These calculated values have been blurred a little, so none is exact

crystal  symmetry  system  functional  remark  complex binding energy for total charge -4 [eV]
o-HfO2  Pca21  complex of carbon replacing an oxygen atom and a silicon atom occupying a hafnium site  approximate HSE06  some electrons of C_O–Si_Hf(-4) may be the host's own  0.05